Output of a DFT surrogate for possibly hypothetical materials (not first-principles results)

[ML-HSE06] LiAlGe2As4 (I-42m): estimated band gap = 0.28 eV
[ML-HSE06] C12H8O4Pb (C2/c): estimated band gap = 3.87 eV
[ML-r2SCAN+rVV10] α-silicon nitride-structured Si3N4(0001) covered by Cd(0001) (remark: this method failed a lab check): work of separation = 0.87 J/m²
[ML-r2SCAN+rVV10] ZrSn2O6 (Pbcn): estimated band gap = 3.38 eV